# Output of a DFT surrogate for possibly hypothetical materials

Rb2K2RuO4 (space group C2/m) / ML-r²SCAN / E_form -1.40 eV/atom
Sb4As3Se (space group Pm) / ML-r2SCAN+rVV10 / estimated bandgap 0.00 eV
Zr5Co10Ge8 (space group C2/m) / ML-r²SCAN / plasma frequency 1.48 eV
melt-quenched amorphous 68.7La2O3–26.1PbO–5.2Al2O3 (mol%) / ML-r²SCAN (remark: a learned potential made the glass) / static dielectric constant 25.0
amorphous Fe67Si19Mg14 oxide / ML-r2SCAN+rVV10 (remark: a learned potential made the glass) / mass density (ρ) 4.20 g cm⁻³
KSb2CuSe3S (space group Cmcm) / ML-r2SCAN+rVV10 / electron effective mass 0.28 m_0
Sc-terminated ScB2(0001)–W(110) interface / ML-r2SCAN+rVV10 (remark: this method failed a lab check) / ideal work of separation (W_sep) 4.11 J/m²
amorphous As40Ga7Ge3Se50 / ML-HSE06 (remark: a learned potential made the glass) / estimated bandgap energy with band tails omitted 2.05 eV
Tm15Mg3ScIn10 (space group Pm-3m) / ML-r²SCAN / E_form -0.46 eV/atom
La2Sc9InSn2Ge4 (space group P3m1), (10-10) surface / ML-r²SCAN / electron work function 3.51 eV
Sr2Pt4Ga3Sb (space group P-4m2) / ML-r²SCAN / compression modulus 104 GPa
Lu2FeCoC4 (space group Pmm2) / ML-r²SCAN / estimated bandgap 0.00 eV
Ba2ThTlZn2P2Pd4 (space group P63/mmc) / ML-r²SCAN / estimated bandgap 0.00 eV
Be4Sb2Te3 (space group I41/amd), interstitial hydrogen / an ML model of the study of a defect (r2SCAN+rVV10, against HSE06's band edges) (remark: further charges may be stable) / energy of formation of the defect with the Fermi energy at the gap centre, in the growth limit that favours it 1.59 eV
PbHfO3/CaZrxTi1−xO3 (x = 0.5) heterojunction, (001) orientation, at the in-plane lattice constant of SrSnO3 / an ML model of a dielectric-dependent hybrid + spin-orbit coupling (remark: this method failed a lab check) / conduction band offset ΔEc (positive if lower in PbHfO3) 0.25 eV
ZnSnF6(01-12) deposited on NaTaO2(0001) (P63/mmc) / ML-r2SCAN+rVV10 (remark: this method failed a lab check) / separation work 1.54 J/m²
Si1−xGex (x = 0.75)/Si1−xGex (x = 0.6875) heterojunction, (110) orientation, at the in-plane lattice constant of In0.5Al0.5As0.3125P0.6875 / ML-HSE06 + spin-orbit coupling (remark: this method failed a lab check) / valence band offset ΔEv (positive if lower in Si0.3125Ge0.6875) 0.04 eV
Ra2CoO4 (space group Pnma), (100) surface, from the bulk band edges / ML-r2SCAN+U / ionisation energy 4.08 eV
SiO2(001) (P41212)/CaHI(001) / ML-r2SCAN+rVV10 with HSE06 band edges / valence band offset ΔEv (positive if lower in CaHI) -2.64 eV
C16H11NO (space group P-1) / ML-B3LYP / electronic contribution to the dielectric constant 3.13
Ta3WN4 (space group Cmm2) / ML-r²SCAN / compression modulus 366 GPa
KLiSn2Cl6 (space group R3) / ML-r2SCAN+rVV10 (remark: without LO-TO splitting) / highest Γ-point phonon frequency 301 cm⁻¹
Ba2Sr3Y5Sc20 (space group F-43m) / ML-r²SCAN / plasma frequency 1.23 eV
Sr5TaC4F2 (space group Amm2) / ML-r²SCAN / compression modulus 58 GPa